Machine-learning estimates for real and hypothetical materials

| formula | symmetry | system | method | remark | result |
|---|---|---|---|---|---|
| amorphous Lu47Sb12S18Te23 | - | - | ML-r2SCAN+rVV10 | a learned potential made the glass | formation energy -1.31 eV/atom |
| Ti(0001)/ML α-In2Se3 (octahedral In down) junction | - | - | ML-r2SCAN+rVV10 with HSE06 band edges | this method failed a lab check | electron barrier 0.45 eV |
| Ca6AgIn(001) surface | I4/mmm, no. 139 | - | ML-RPBE | - | surface energy 0.39 J/m² |
| Bi12Te12Ir3Pt5(001) surface | C2/m, no. 12 | - | ML-r²SCAN | - | surface energy 0.41 J/m² |
| Sc2GaN3(100) surface | Pna2_1, no. 33 | - | ML-r²SCAN | - | ionization potential 4.29 eV |
| WPdP2 | P63/mmc | - | ML-r²SCAN | without LO-TO splitting | top optical phonon 425 cm⁻¹ |
| Bi2Ru2WO10 | P-1 | at 300 K | ML-r2SCAN+rVV10 | - | isotopically pure lattice thermal conductivity 3.8 W/(m K) |
| Ag(001) coating on LiTaO3(11−20) (lithium niobate structure) | - | - | ML-r2SCAN+rVV10 | this method failed a lab check | work of separation 0.73 J/m² |